## melt-quenched amorphous AlPSiOx (Al:P:Si = 66:27:7)
ML-r²SCAN results
remark: a learned potential made the glass
zero-frequency dielectric constant: 6.12

## melt-quenched amorphous HfGeGaOx (Hf:Ge:Ga = 46:30:24)
ML-r²SCAN results
remark: a learned potential made the glass
zero-frequency dielectric constant: 13.3

## melt-quenched amorphous Ta–As–Se (13 at.% Ta, 45 at.% As and 42 at.% Se)
ML-r²SCAN results
remark: a learned potential made the glass
zero-frequency dielectric constant: 14.0

## amorphous P34Nb30Ba20Zr16 oxide
ML-r²SCAN results
remark: a learned potential made the glass
zero-frequency dielectric constant: 13.0

## melt-quenched amorphous Si-Mg-O-N (cation ratio Si:Mg = 87:13, N/(N+O) = 0.41)
ML-r²SCAN results
remark: a learned potential made the glass
zero-frequency dielectric constant: 6.63

## melt-quenched amorphous zinc magnesium gallium tin oxide (Mg/(Zn+Mg+Ga+Sn) = 0.12, Ga/(Zn+Mg+Ga+Sn) = 0.04, Sn/(Zn+Mg+Ga+Sn) = 0.03)
ML-r²SCAN results
remark: a learned potential made the glass
zero-frequency dielectric constant: 11.9

## melt-quenched amorphous In/Zn-doped SnO2 (13 cation % In and 7 cation % Zn)
ML-r²SCAN results
remark: a learned potential made the glass
zero-frequency dielectric constant: 14.9

## amorphous Y58Zr24La18 oxide
ML-r²SCAN results
remark: a learned potential made the glass
zero-frequency dielectric constant: 21.1